Approximate values: calculated results with some random noise added.

For Al- or In-site Ga at the In0.5Al0.5As-on-InP(001) interface (at a coverage of 1.43 × 10¹⁴ atoms cm⁻²), the partition energy (inside In0.5Al0.5As less inside InP) at the approximate DFT-HSE06 level of theory is about 0.1 eV.
Applied to a vacancy–Be defect pair (v_Sb–Be_Ga) in GaSb (remark: v_Sb can rearrange into a lower defect), approximate DFT-HSE06 gives the binding energy (positive if they attract) (between neutral defects) as about 0.5 eV.
Evaluating the segregation energy (from the interior of GaAs) for Ga- or In-site Cd at the In0.25Ga0.75As-on-GaAs(001) interface (at a coverage of 1.56 × 10¹⁴ atoms cm⁻²) with approximate DFT-r2SCAN gives -0.19 eV.
Note that the approximate DFT-HSE06 binding energy (positive if they attract) (between neutral defects) for a Sr–Al defect pair (Sr_Zr–Al_Zr) in monoclinic ZrO2 (remark: the host may rearrange around Al_Zr–Sr_Zr(0); the host may rearrange around Sr_Zr(0)) is 1.3 eV.
The segregation energy from the bulk obtained with approximate HSE06 + spin-orbit coupling for the Si/amorphous Ti0.50Si0.50 interface (sample 11) with As in place of Si at site 3 of layer 1 (neighboring atoms: 6 Ti and 2 Si) is about -1.0 eV.
Q: What is the approximate DFT-HSE06 binding energy (positive if they attract) (between neutral defects) for Si on Al's site next to interstitial H in α-Al2O3 (R-3c)? A: 3.63 eV.
Note that the approximate r2SCAN+rVV10 with HSE06 band edges hole barrier from the lower sheet into the upper for CaFI on CdBr2 (remark: this method failed a lab check: barrier for holes) is -0.48 eV.
System: N substituting for Ge or Si at the Ge/Si(110) heterointerface (at a coverage of 1.59 × 10¹⁴ atoms cm⁻²) (remark: another sort of site lies lower); functional: approximate DFT-r2SCAN; energy relative to the main interface site (as an interstitial, in the interface): -0.27 eV.
Going by approximate DFT-r2SCAN, the energy relative to the main interface site (in place of Ge, in the interior of Si0.25Ge0.75) for Ge on (001)-oriented Si0.25Ge0.75 with C occupying Ge or Si lattice sites at the interface (at a coverage of 1.59 × 10¹⁴ atoms cm⁻²) (remark: the alloy is an ordered stand-in) should be about -0.01 eV.
Note on trigonal MgBr2 (0001) with a hexagonal MgTe (10-10) overlayer: valence offset (film less substrate) with approximate r2SCAN+rVV10 with HSE06 band edges is about 1.81 eV.
With the approximate DFT-r2SCAN functional, the migration barrier (in all three dimensions) for Ir-vacancy-assisted migration of Ir-site Pt in Ir works out to 2.9 eV.
We report the approximate DFT-r2SCAN segregation energy (from the interior of Ge) for Ge on (001)-oriented Si0.25Ge0.75 with P occupying Ge or Si lattice sites at the interface (at a coverage of 1.59 × 10¹⁴ atoms cm⁻²) (remark: the alloy is an ordered stand-in) as -0.11 eV.
In this work, the binding energy (positive if they attract) (between neutral defects) for Cu on Zn's site next to interstitial Li in wurtzite ZnO (P63mc) at the approximate DFT-HSE06 level is about 0.89 eV.
According to approximate DFT-r2SCAN, the partition energy (inside AlN less inside GaN) for Si in place of Al or Ga at the interface of AlN on GaN(0001) (2.85×10¹⁴ per cm²) equals 0.71 eV.
Result for a Nb–Ba defect pair (Nb_Hf–Ba_Hf) in monoclinic HfO2 (P2_1/c) (remark: the host may rearrange around Ba_Hf–Nb_Hf(+1)), approximate DFT-HSE06 level, metastable transition level below conduction band (+1/0): about 4.4 eV.
Here the electron barrier from the first layer into the second for the β-(AlxGa1−x)2O3 (x = 0.125)/β-(AlxIn1−x)2O3 (x = 0.75) interface on β-Ga2O3(001) is given by approximate dielectric-dependent hybrid + spin-orbit coupling as 0.49 eV.
